Estimates from a network trained on simulations for real and hypothetical materials.

We ran ML-DFT (r2SCAN) on Sr3C3Te in P-6m2 and found that its static dielectric constant κ is 14.5.
We ran ML-r2SCAN and r2SCAN+rVV10 on rhombohedral Na8As2Te in R-3m and found that its static dielectric constant κ is 12.9.